Within ML-r2SCAN, a Fe2Ta2C3(001) slab (C2/m) is found to have a workfunction of 4.14 eV. Nb4Al9CoNi7 (I212121) was studied in ML-r2SCAN, where its shear modulus G equals 102 GPa. Cd(0001) on MoO3(100) (molybdite structure) was studied in ML-r2SCAN+rVV10 (remark: this method failed a lab check), where its interfacial work of separation equals 0.64 J m⁻². the Mg0.6875Hg0.3125Te/Zn0.1875Cd0.0625Mg0.75Te heterojunction on a (110) CdTe substrate was studied in ML-HSE06 + spin-orbit coupling (remark: this method failed a lab check), where its conduction band lineup (second layer measured from the first layer) equals 0.61 eV. Within ML-r2SCAN+rVV10, CuAu(101) on RhSi(110) (FeSi structure) (remark: this method failed a lab check) is found to have an interfacial work of separation of 2.52 J m⁻². Within ML-r2SCAN, In6RuSi2O8 (P-1) is found to have an electron effective mass m* of 0.48 m_0. Within ML-r2SCAN+rVV10, Co2FeGa(110) (Fm-3m)/WO3(001) (P4/nmm), lattice match 2 (remark: this method failed a lab check) is found to have an interfacial work of separation of 1.06 J m⁻². YCuAs2 (P4/nmm) was studied in ML-r2SCAN, where its intrinsic resistivity at 300 K equals 20.1 uOhm cm. Within ML-r2SCAN, Nb8Zn3Ru3Rh4 (R-3m) is found to have an E_form of -0.34 eV/atom. Within ML-r2SCAN, Pd2GaAs (P21) is found to have a shear modulus G of 37.4 GPa. Ba2CrNbS6 (C2/m) was studied in ML-HSE06, where its electronic dielectric constant equals 9.2. La2IrSe5 (I4/m) was studied in ML-r2SCAN, where its bulk elastic modulus equals 65 GPa. Within ML-r2SCAN, Li4Nd3Ga4Ge6 (Immm) is found to have an E_form of -0.57 eV/atom. double perovskite Ca2MgWO6 was studied in ML-r2SCAN, where its estimated electronic band gap equals 3.79 eV. Within an ML model of a dielectric-dependent hybrid + spin-orbit coupling, β-Al0.75In0.25GaO3/β-AlGaO3 on β-Al0.75In0.5Ga0.75O3(−201) (remark: this method failed a lab check) is found to have a valence band lineup (first layer measured from the second layer) of 0.19 eV. A neutral O vacancy in AuVCo2O6 (C2/c) (O-rich) was studied in ML-r2SCAN+U, where its E_form equals 2.91 eV. Within ML-r2SCAN, a La6N3S4Br(210) slab (Pnma) is found to have an IP of 4.23 eV. Hf as a dilute alloying solute in bcc Ca was studied in ML-r2SCAN, where its solution enthalpy referenced to the pure solute element equals 1.29 eV. The point defect Ta_i in Ba2TaN3 (Cmce) (growth conditions giving the lowest defect formation energy) was studied in ML-r2SCAN with HSE06 band edges (remark: further charges may be stable), where its formation energy for E_F in the middle of the band gap equals 3.12 eV. Within ML-r2SCAN, Ca4ScGa8Ag9 (P4/mmm) is found to have a Drude plasma frequency of 4.92 eV. Within ML-r2SCAN, VMo7 (P4/mmm) is found to have an E_form of -0.06 eV/atom. Within ML-r2SCAN, a Ba3CaS4(100) slab (Cmmm) (from the bulk band edges) is found to have an IP of 4.51 eV. Within ML-r2SCAN, NiPd5Tl2H2 (P4/mmm) is found to have an E_form of -0.15 eV/atom. Within ML-r2SCAN, Nb5Pr3 (Cmmm) is found to have a Drude plasma frequency of 3.81 eV. a ScNi2In4(001) slab (P4/mmm) was studied in ML-r2SCAN, where its workfunction equals 3.90 eV. CoAl(110) on top of La-terminated La2SiO5(010) was studied in ML-r2SCAN+rVV10 (remark: this method failed a lab check), where its interfacial work of separation equals 1.03 J m⁻². Pt9Ni2P (P-3c1) was studied in ML-r2SCAN, where its bulk elastic modulus equals 241 GPa. Co4Ir3 (I4/mmm) was studied in ML-r2SCAN, where its Drude plasma frequency equals 5.90 eV. Within ML-r2SCAN with HSE06 band edges, the point defect Li_i in Ba2Bi2O7 (Imma) (remark: further charges may be stable) is found to have a (+/0) thermodynamic transition level above the valence band edge of 1.39 eV. Within ML-r2SCAN, YNbO4 (C2/c) is found to have a shear modulus G of 66 GPa. Within ML-r2SCAN with HSE06 band edges, the point defect V_O in ZrO2 (Pbcn) (growth conditions giving the lowest defect formation energy) (remark: further charges may be stable) is found to have a formation energy for E_F in the middle of the band gap of -0.98 eV. Within ML-r2SCAN, the (110) surface of BaCu4Se4 (I4/m) is found to have a workfunction of 3.73 eV.